{"compound": "CdMo4Se6S3", "space_group": "R32", "method": "ML-r2SCAN+rVV10", "mean linear CTE at 300 K [10⁻⁶/K]": 8.0}
{"compound": "Ba2RhSbO6", "space_group": "Fm-3m", "method": "ML-r2SCAN", "mean linear CTE at 300 K [10⁻⁶/K]": 8.9}
{"compound": "cubic BaLa2Te4", "space_group": "Fd-3m", "method": "ML-r2SCAN+rVV10, quasi-harmonic to first order", "direction-averaged linear expansion coefficient αL(300 K) computed with the r2SCAN functional [10⁻⁶/K]": 6.3}
{"compound": "monoclinic ZrTa5C2", "space_group": "C2/m", "method": "ML-r2SCAN, quasi-harmonic to first order", "direction-averaged linear expansion coefficient αL(300 K) computed with the r2SCAN functional [10⁻⁶/K]": 4.9}